# Values estimated by a neural network (not simulated directly)

Se0.82Te0.13Ge0.05 glass | ML-r²SCAN+rVV10 (remark: a learned potential made the glass) | density 4.45 g/cm³
K3VO3S (P2_1/m, #11), Mn atom occupying a vanadium lattice site | ML-r²SCAN with HSE06 band edges (remark: further charges may be stable) | transition level above valence band (0/-1) 3.22 eV
Tc solute in Ni at 600 K | ML-DFT-r2SCAN | free energy of segregation to grain boundaries -0.22 eV
Pt2Te3 on BeTe(110) | ML-r²SCAN with HSE06 band edges (remark: this method failed a lab check) | electron barrier 2.02 eV
Y6Mg4Rh4Au (Pnma, #62), (0 1 2) surface | ML-DFT-r2SCAN | work function 3.27 eV
germanium-tellurium-selenium glass (10 at.% Ge, 80 at.% Te and 10 at.% Se) | ML-r²SCAN+rVV10 (remark: a learned potential made the glass) | formation energy 0.08 eV/atom
SrZrO3/AgNb0.75Sb0.25O3 on Ba0.5Ca0.5TiO3(001) | an ML model of a dielectric-dependent hybrid + spin-orbit coupling (remark: this method failed a lab check) | electron barrier from the first layer into the second -2.38 eV
WMo4 on ZnO(10-10) | ML-DFT-r2SCAN | interface energy 1.53 J/m²
CsMo6Te7 (R-3, #148) | ML-DFT-r2SCAN | predicted band gap 0.00 eV
CuZn(110)–tetragonal zirconia-type ZrO2(101) interface | ML-r²SCAN+rVV10 with HSE06 band edges | electron barrier 1.60 eV
LaThP2 (R-3m, #166) | ML-DFT-r2SCAN | formation energy -1.80 eV/atom
Dy4Co6Cu3Ir3 (P2_12_12_1, #19), (1 0 0) surface | ML-DFT-r2SCAN | adsorption energy of H by r2SCAN -0.86 eV